{"compound": "Li2LaCu9", "space_group": "R3m, #160", "method": "ML-DFT (r2SCAN)", "estimated band gap [eV]": 0.00}
{"compound": "SrPd3Sb", "space_group": "Imma, #74", "method": "ML-DFT (r2SCAN)", "estimated band gap [eV]": 0.00}